## tetragonal Ba8Ge4O3 (space group I4/mmm, tetragonal)
ML-r²SCAN+rVV10 results
elastic constant C11: 72 GPa

## monoclinic Ac2Lu3Sc9Bi6Te6S2 (space group C2/m, monoclinic)
ML-r²SCAN results
smallest eigenvalue of the unscreened plasma frequency tensor: 1.7 eV

## hexagonal SrSb2S6 (space group P6_3/mcm, hexagonal)
ML-r²SCAN shifted to the HSE06 gap results
n_o(589 nm): 3.0

## monoclinic scandium palladium silicide (Sc3PdSi3) (space group C2/m, monoclinic)
ML-r²SCAN results
650 nm reflectance: 45 %

## antifluorite Ca2Ge
ML-r²SCAN results
pressure derivative of the band gap: -27 meV/GPa

## TlNi4Pd (space group F-43m)
ML-r²SCAN results
ε_2^inter(1 eV): 46

## Ti2AuSi (space group P21/m)
ML-r²SCAN results
elastic constant C33: 201 GPa

## tetragonal Y-Zn compound Y6Zn5 (space group I-4m2, tetragonal)
ML-r²SCAN results
smallest eigenvalue of the unscreened plasma frequency tensor: 1.8 eV

## orthorhombic LaSc2Zn3Te3Pd5 (space group Cmcm, orthorhombic)
ML-r²SCAN results
smallest eigenvalue of the unscreened plasma frequency tensor: 1.2 eV

## monoclinic ordered Si1.8Sn1.2Pd2Rh (space group Pm, monoclinic)
ML-r²SCAN results
B/G: 2.6

## trigonal ordered Ba0.5Ca0.5CuAs (space group P-3m1, trigonal)
ML-r²SCAN results
absorption cross section per particle volume (C_abs/V) for a small sphere immersed in water, 700 to 1350 nm: 0.82 μm²/μm³

## HfIrPd2 (space group Cmcm)
ML-r²SCAN results
ε_2^inter(1 eV): 27

## Hf2NiSnGeTe4 (space group P4/mmm)
ML-r²SCAN+rVV10 results
vibrational energy at 0 K: 22 meV atom⁻¹

## hexagonal Hf-Co-Ni-Al compound Hf3CoNi2Al3 (space group P-62m, hexagonal)
ML-r²SCAN results
v_l: 5.1 km s⁻¹

## monoclinic cobalt indium antimonide (Co4InSb) (space group C2/m, monoclinic)
ML-r²SCAN results
ε_2^inter(2 eV): 19

## Ca4ScAl18Zn3Ni6 (space group P4/mmm)
ML-r²SCAN results
absorption cross section per particle volume (C_abs/V) for a small sphere immersed in water, 400 to 700 nm: 13 μm²/μm³

## tetragonal Pd-Ag-Bi compound Pd4Ag3Bi (space group I4/mmm, tetragonal)
ML-r²SCAN results
ε_2^inter(3 eV): 10

## tetragonal La-Y-Ni-Sn compound La2YNi4Sn3 (space group P-4m2, tetragonal)
ML-r²SCAN results
ε_2^inter(1 eV): 25

## tetragonal Ca2Mg2ThGe3O12 (space group I-42d, tetragonal)
ML-r²SCAN results
predicted direct band gap: 4.5 eV

## rhombohedral Ba10Si9Tc15Pd6 (space group R-3m, rhombohedral)
ML-r²SCAN results
unscreened Drude ħω_p: 1.6 eV

## amorphous Fe0.54C0.21P0.18B0.07
ML-r²SCAN results
remark: a learned potential made the glass
avg. bond length: 2.35 Å

## tetragonal HgAsPt15WAu4 (space group P4/mmm, tetragonal)
ML-r²SCAN results
ρλ figure of merit along the worst transport axis: 25 ×10⁻¹⁶ Ω m²

## triclinic In27Sb26N (space group P1, triclinic)
ML-HSE results
ρ: 5.6 g/cm3

## orthorhombic As3ICl2O3 (space group Pmmn, orthorhombic), at 300 K
ML-r²SCAN+U+rVV10 results
median group speed of heat-conducting phonon modes: 1.8 km s⁻¹